These calculated values have been blurred a little, so none is exact

1. zinc-blende GaP, Hf(i) in charge state +4: approximate r2SCAN long-range migration barrier (in all three dimensions) 2.38 eV
2. BN in P63/mmc, interstitially diffusing W in the +2 charge state, hexagonal, unpaired electrons: 2: approximate r2SCAN long-range migration barrier (within the (0 0 1) plane) 1.47 eV